Machine-learning estimates, not calculations

ML-DFT-HSE06 run on WSe2 [P63/mmc], As migration by the interstitial mechanism, bulk 2H, charge -1 finished: migration barrier = 1.18 eV
ML-DFT-HSE06 run on bixbyite Sc2O3 [Ia-3], vacancy-mediated Be diffusion on the Sc sublattice, q = -4 finished: migration barrier = 1.93 eV
ML-DFT-HSE06 run on rutile GeO2 [P4_2/mnm], B hopping between interstitial positions, q = +3 finished: migration barrier = 1 eV
estimated DFT-r2SCAN run on WC-type TaN [P-6m2], vacancy-mediated Ga diffusion on the N sublattice finished: migration barrier = 5.1 eV
ML-predicted DFT-HSE06 run on diamond-cubic Si [Fd-3m], Mn hopping between interstitial positions, q = -1 finished: migration barrier = 0.72 eV
surrogate DFT-r2SCAN run on zinc blende GaAs [F-43m], vacancy-mediated Li diffusion on the Ga sublattice, q = -5 finished: migration barrier = 1.82 eV
ML-estimated DFT-HSE06 run on ordered ferroelectric ZrHfO4 [Pc], Cu hopping between interstitial positions, q = +1 finished: migration barrier = 1.2 eV
surrogate DFT-r2SCAN run on ZnS [F-43m], Zr migration by the interstitial mechanism, zinc-blende, charge +4 finished: migration barrier = 1.93 eV
estimated DFT-r2SCAN run on rock salt MgO [Fm-3m], Bi hopping between interstitial positions, q = +3 finished: migration barrier = 2.08 eV
estimated DFT-r2SCAN run on 3C-SiC [F-43m], W hopping between interstitial positions, q = +3 finished: migration barrier = 2.34 eV
ML-estimated DFT-HSE06 run on zinc blende AlAs [F-43m], vacancy-mediated F diffusion on the As sublattice, q = +1 finished: migration barrier = 2.52 eV
ML-estimated DFT-r2SCAN run on monoclinic HfO2 [P2_1/c], Fe hopping between interstitial positions, q = +2 finished: migration barrier = 3.41 eV
surrogate DFT-r2SCAN run on C [Fd-3m], Si migration by the vacancy mechanism, diamond-cubic, on C's site, paired with a vacancy of C, charge +2 finished: migration barrier = 8.65 eV
surrogate DFT-r2SCAN run on monoclinic ZrO2 [P2_1/c], vacancy-mediated B diffusion on the Zr sublattice, q = -5 finished: migration barrier = 2.33 eV
ML-predicted DFT-r2SCAN run on diamond-cubic Ge [Fd-3m], P hopping between interstitial positions, q = +1 finished: migration barrier = 0.47 eV
surrogate DFT-r2SCAN run on hexagonal La2O3 [P-3m1], vacancy-mediated Ga diffusion on the O sublattice, q = +1 finished: migration barrier = 2.4 eV